Rough figures, taken from calculations and perturbed at random.

Within approximate HSE06, the association energy (energy cost of separating the pair) for neutral defects for Ga on In's site next to interstitial F in bixbyite In2O3 (Ia-3) (remark: Ga_In–F_i can rearrange into a lower defect; F_i can rearrange into a lower defect) comes to about 0.76 eV.
The approximate HSE06 functional places the association energy (energy cost of separating the pair) for neutral defects for the gallium-silicon pair (GaAl–SiAl) in aluminium nitride at -0.44 eV.
For Al on Si's site next to interstitial F in 4H-SiC (P63mc), approximate HSE06 gives the association energy (energy cost of separating the pair) for neutral defects as about 3.24 eV.
Note on In on Hf's site next to Sn on Hf's site in monoclinic HfO2 (P21/c): association energy (energy cost of separating the pair) for neutral defects with approximate HSE06 is 0.2 eV.
Next is the nitrogen-rhenium pair (NS–ReW) in tungstenite (tungsten(IV) sulfide) (P6₃/mmc) (remark: the donor level of Re_W is probably too deep), where approximate HSE06 puts the association energy (energy cost of separating the pair) for neutral defects at about 1.39 eV.
Here the association energy (energy cost of separating the pair) for neutral defects for the fluorine-zirconium pair (FO–ZrHf) in monoclinic hafnium(IV) oxide (P2₁/c) is given by approximate HSE06 as about 0.5 eV.
If you need the association energy (energy cost of separating the pair) for neutral defects for the hafnium-vacancy pair (HfIn–VGa) in indium gallium zinc oxide (P2/m, atomically ordered alloy) (remark: Hf_In–v_Ga can rearrange into a lower defect; the host may rearrange around v_Ga(0); v_Ga can rearrange into a lower defect), approximate HSE06 gives 1.18 eV.
